Surrogate-model predictions

surrogate r²SCAN+rVV10 predicts that the zirconium monosilicide (010)/niobium diantimonide (20$\bar{1}$) interface has a work of separation W$_{sep}$ of 1.67 J m⁻².